Estimated by a model fitted to DFT

We ran surrogate r2SCAN+rVV10 on cubic molybdenum(110)/cubic LaMg$_{2}$(110) and found that its work of separation is 2.85 J/m2. We ran surrogate r2SCAN+rVV10 on Pnma LaAsTe(001) on R-3m RbDyO2(10-11) and found that its work of separation is 0.75 J/m2. We ran surrogate r2SCAN+rVV10 on hexagonal magnesium(0001)/tantalum nitride (11$\bar{2}$0) [P$\bar{6}$2m] and found that its work of separation is 2.4 J/m2. When cubic YPd$_{3}$(111)/cubic yttrium dihydride (111) is calculated with surrogate r2SCAN+rVV10, the work of separation is 2.12 J/m2. We ran surrogate r2SCAN+rVV10 on orthorhombic ruthenium diphosphide (101)/hexagonal silver aluminate (10$\bar{1}$0) and found that its work of separation is 1.29 J/m2. We ran surrogate r2SCAN+rVV10 on the cobalt aluminide (110)–V-terminated trivanadium silicide (111) interface (remark: this method has passed no lab check, and failed one on pairs that react) and found that its work of separation is 3.98 J/m2. We ran surrogate r2SCAN+rVV10 on trigonal zirconium ditelluride (0001)/cubic trinickel silicide (110) and found that its work of separation is 1.85 J/m2. When cubic Nb$_{3}$Au(110)/rhombohedral tellurium trioxide (01$\bar{1}$2) is calculated with surrogate r2SCAN+rVV10 (remark: this method failed a lab check: work of separation), the work of separation is 7.52 J/m2. We ran surrogate r2SCAN+rVV10 on tetragonal zinc fluoride (101)/orthorhombic neodymium orthoborate (011) and found that its work of separation is 1.18 J/m2. We ran surrogate r2SCAN+rVV10 on rhombohedral antimony(0001)/cubic zinc sulfide (111)A (remark: this method failed a lab check: work of separation) and found that its work of separation is 0.35 J/m2. When tetragonal dihafnium silicide (001)/orthorhombic Ru$_{5}$Si$_{3}$(010) is calculated with surrogate r2SCAN+rVV10, the work of separation is 4.79 J/m2. When Pnnm CuSe2(010) on Fm-3m ThGe(100) is calculated with surrogate r2SCAN+rVV10, the work of separation is 1.61 J/m2.